monoclinic Rb₃Cd₂H₂I₃Br₂ (space group P2₁, monoclinic)
functional: ML-r2SCAN+SOC
SOC-induced valence-band spin splitting: 3.18 meV

rhombohedral LiHF₂ (space group R3̄m, rhombohedral), (112̄6) slab, from the bulk band edges
functional: ML-HSE06
conduction band minimum below the vacuum level: 0.32 eV

Y8Sn14Sb3P3Se10 (space group C2/m)
functional: ML-r2SCAN+rVV10
fraction of incident sunlight absorbed by an opaque specimen: 51.3 %

monoclinic La₄H₂N₅ (space group C2/m, monoclinic)
functional: ML-r2SCAN
elastic modulus c13: 56 GPa

orthorhombic Pd₂CuB (space group Pnma, orthorhombic)
functional: ML-r2SCAN
lowest plasmon energy: 16.5 eV

orthorhombic TaRu₆Sb₅ (space group Cmmm, orthorhombic)
functional: ML-r2SCAN
Pugh's ratio B/G: 2.89

rhombohedral In₃AgSn₄Rh₂Au₄ (space group R3̄m, rhombohedral)
functional: ML-r2SCAN
hyperbolic bandwidth: 0.000 eV

orthorhombic Sr₃Sn₂O₇ (space group Cmc2₁, orthorhombic)
functional: ML-r2SCAN
Debye temperature from the mean phonon frequency: 568 K

CaZn₂As₂(101̄1) on top of tetragonal ZrO₂(001)
functional: ML-r2SCAN+rVV10
dipole potential step across the interface: -0.08 eV

monoclinic Hf₂Ti₂N₃ (space group C2/m, monoclinic)
functional: ML-r2SCAN
Pugh's ratio B/G: 1.71

monoclinic SnVF₂ (space group C2/m, monoclinic)
functional: ML-r2SCAN+U+rVV10
maximum integrated spin magnetization within an atomic sphere: 2.29 μB

tetragonal PtW₈ (space group I4/mmm, tetragonal)
functional: ML-r2SCAN
absorptive part of the interband relative permittivity at 3 eV: 20.6

CaTiO₃(100) on top of GaP(110)
functional: ML-r2SCAN+rVV10
shortest nearest-neighbour distance across the interface: 1.95 angstrom

KC4N3 (space group P-1)
functional: ML-r2SCAN
phonon free energy Fph(1000 K): -161 meV/atom

orthorhombic CuNi(CO)₄ (space group Cmcm, orthorhombic)
functional: ML-r2SCAN+rVV10
phonon free energy Fph(200 K): 92.1 meV/atom

monoclinic TaTeBrO₄F₈ (space group C2/c, monoclinic), Br antisite on the F site (Br(F)), growth conditions most conducive to defect formation
functional: ML-r2SCAN+rVV10 with HSE06 band edges
remark: further charges may be stable
E_form at the VBM (q = -1): 5.28 eV

rhombohedral PdMg₃Mn₇Rh (space group R3m, rhombohedral)
functional: ML-r2SCAN
atomisation energy per atom: 3.28 eV per atom

monoclinic Gd₂NiPtO₆ (space group P2₁/c, monoclinic), Sb at the Pt position (Sb(Pt))
functional: ML-r2SCAN+rVV10, against HSE06's band edges
deepest defect energy level (above the VBM or below the CBM, whichever is closer): 0.80 eV

ScCo2Ge2 (space group I4/mmm)
functional: ML-r2SCAN
elastic modulus c66: 86.3 GPa

HfZrCuAl (space group P4/nmm)
functional: ML-r2SCAN
elastic modulus (E): 129 GPa

monoclinic Hf₂NiGe₂ (space group C2/m, monoclinic)
functional: ML-r2SCAN
optical dielectric constant (imaginary part, 633 nm): 19.8

trigonal Ca₂Zr₂AlZnCo₃Cu₃ (space group P3m1, trigonal)
functional: ML-r2SCAN
formation enthalpy with spin-orbit coupling: -0.16 eV per atom

monoclinic Sc₃AuSi₃ (space group C2/m, monoclinic)
functional: ML-r2SCAN
L*: 74.3

trigonal Cs₃LiBe₂H₈ (space group P3̄m1, trigonal)
functional: ML-r2SCAN+SOC
spin-splitting coefficient α for conduction electrons: 0.0000 eV Å